Estimates from a network trained on simulations for possibly hypothetical materials.

## Y3Au4 (space group Immm)
ML-r²SCAN results
compression modulus: 89 GPa

## NaNiSCl2O5 (space group Pnma)
ML-r²SCAN results
ion-clamped dielectric constant (r²SCAN): 2.96

## hexagonal NiSb(10-11)/cubic LiBr(100)
ML-r2SCAN+rVV10 with HSE06 band edges results
remark: this method failed a lab check
electron Schottky barrier: 2.92 eV

## LaRh5As2 (space group Immm)
ML-r²SCAN results
predicted electronic band gap: 0.00 eV